ML estimates for known or invented materials.

VS4(11-1) surface (space group C2/c) by ML-r2SCAN+rVV10 → E_vac − E_VBM 5.29 eV
Sr3Bi2Nb3O14 (space group P-1), Sr on Nb's site by ML-hybrid DFT (HSE06) (remark: further charges may be stable) → charge-state transition level (0/1+) referenced to the VBM 0.31 eV
Na5In2Pd2 (space group P-1), (11-2) surface by ML-r2SCAN+rVV10 → specific surface energy 0.50 J/m2
Ni2Ga(20-1) surface (space group C2/m) by ML-DFT (r2SCAN) → specific surface energy 1.74 J/m2
cubic HfN (100)/cubic GeTe (100) Schottky contact by ML-r2SCAN+rVV10 with HSE06 band edges (remark: this method failed a lab check) → electron barrier height 0.05 eV
rock-salt LiI (100)/tetragonal CuInSe2 (110) heterostructure by ML-r2SCAN+rVV10 with HSE06 band edges → VBM of LiI relative to CuInSe2 -1.21 eV
largely disordered Zr3Sb on amorphous Al2O3 with 7 O/nm² between them by ML-DFT (r2SCAN) (remark: a learned potential made the glass; this method failed a lab check) → EWF 3.61 eV
R-3c LaAlO3(01-12) on P42/mnm ZnF2(100), fit 2 by ML-r2SCAN+rVV10 with HSE06 band edges → VBM of LaAlO3 relative to ZnF2 2.78 eV